* amorphous Zr₀.₂₉La₀.₂₇Ti₀.₂₂Hf₀.₂₂O₁.₈₆: ML-r²SCAN+rVV10 (remark: a learned potential made the glass) mass density 6.27 g/cm3
* amorphous Hf₀.₉₄La₀.₀₆Ox: ML-r²SCAN+rVV10 (remark: a learned potential made the glass) mass density 9.30 g/cm3
* amorphous Si₀.₅₉Ba₀.₄₁O₁.₅₉: ML-r²SCAN+rVV10 (remark: a learned potential made the glass) mass density 3.93 g/cm3
* amorphous Ti₀.₆₃Si₀.₂₄Hf₀.₁₃Ox: ML-r²SCAN+rVV10 (remark: a learned potential made the glass) mass density 4.20 g/cm3
* amorphous As₀.₄₄Se₀.₄₃Ge₀.₁₃: ML-r²SCAN+rVV10 (remark: a learned potential made the glass) mass density 4.46 g/cm3
* amorphous Si₀.₅₈P₀.₂₂Al₀.₂O₂.₀₁: ML-r²SCAN+rVV10 (remark: a learned potential made the glass) mass density 2.31 g/cm3
* amorphous Zr88Te12 oxide: ML-r²SCAN+rVV10 (remark: a learned potential made the glass) mass density 5.49 g/cm3
* amorphous As20Sb10Te42Se28: ML-r²SCAN+rVV10 (remark: a learned potential made the glass) mass density 5.26 g/cm3